Estimated by a model fitted to DFT

β-Si3N4, Mg_Si-N_Si pair | ML-estimated HSE06 (remark: shallow levels aren't counted) | position of the 0/-1 level above the VBM: 1.33 eV
SiGe, ordered as zinc blende (the real alloy is random), interstitial Cr atom in the first coordination shell of a single As atom replacing Ge | estimated HSE06 (remark: shallow levels aren't counted) | +1/0 ionization level above the VBM: 0.98 eV
4H-SiC in P63mc, sulfur on the carbon site paired with an Y_C substitution | ML-predicted HSE06 (remark: shallow levels aren't counted) | transition level for +4/+3 relative to the VBM: 0.01 eV
bixbyite In2O3, C_O substitutional defect directly beside substitutional Ca on the In site | ML-predicted HSE06 (remark: shallow levels aren't counted) | position of the +5/+3 level above the VBM: 2.01 eV
monoclinic HfO2, interstitial Cr atom as a nearest neighbour of S on the O sublattice | ML-estimated HSE06 (remark: shallow levels aren't counted) | thermodynamic +1/0 level above the valence band: 3.65 eV
β-Ga2O3, one Li atom in place of a host Ga atom with the Mo-on-Ga substitution as its nearest neighbour | ML-HSE06 (remark: shallow levels aren't counted) | thermodynamic 0/-1 level above the valence band: 2.91 eV
diamond cubic Si in Fd-3m, 1NN complex of Si at an interstitial site with the Ag_Si substitutional defect | ML-HSE06 (remark: shallow levels aren't counted) | position of the +1/0 level above the VBM: 0.67 eV
alpha-Al2O3 in R-3c, B atom occupying an Al site paired with Ga at an Al site | estimated HSE06 (remark: shallow levels aren't counted) | E(-2/-4) − E_VBM: 7.94 eV
zinc-blende GaSb in F-43m, In substituting for Ga beside Ga at a Sb site | ML-estimated HSE06 (remark: shallow levels aren't counted) | 0/-1 level, VBM-referenced: 0.21 eV
tetragonal SrTiO3, Hf_Sr-Ni_i pair | estimated HSE06 (remark: shallow levels aren't counted) | thermodynamic +2/+1 level above the valence band: 3.23 eV
wurtzite ZnO, nearest-neighbour configuration of the As_O substitutional defect and one In atom in place of a host Zn atom | estimated HSE06 (remark: shallow levels aren't counted) | ε(+1/0) above the valence band maximum: 0.94 eV
cubic Y2O3 in Ia-3, Ta-on-Y substitution in the first coordination shell of the Zr_Y substitutional defect | ML-estimated HSE06 (remark: shallow levels aren't counted) | ε(-1/-2) referenced to the valence band edge: 5.55 eV
α-quartz SiO2, C_Si-Li_i pair | estimated HSE06 (remark: shallow levels aren't counted) | 0/-1 level relative to the VBM: 5.82 eV
hexagonal GaN, interstitial chromium beside a missing nitrogen atom | surrogate HSE06 (remark: shallow levels aren't counted) | +2/+1 thermodynamic level (from VBM): 1.64 eV
monoclinic ZrO2, one N atom in an interstitial position and an empty O lattice site on neighbouring sites | surrogate HSE06 (remark: shallow levels aren't counted) | 0/-1 level, VBM-referenced: 4.25 eV